Estimates from a network trained on simulations for possibly hypothetical materials:

1. trigonal Ru10Sn7 (P-31m, No. 162), (0001) surface plane: ML-DFT (r2SCAN) E_vac − EF 4.57 eV
2. orthorhombic Ca3Ir (Cmcm, No. 63), (101) surface plane: ML-DFT (r2SCAN) E_vac − EF 2.82 eV
3. hexagonal TbZn2 (P6_3/mmc, No. 194), (11-22) surface plane: ML-DFT (r2SCAN) E_vac − EF 3.48 eV
4. trigonal Sc6Ge2C (P-3m1, No. 164), (10-13) surface plane: ML-DFT (r2SCAN) E_vac − EF 3.34 eV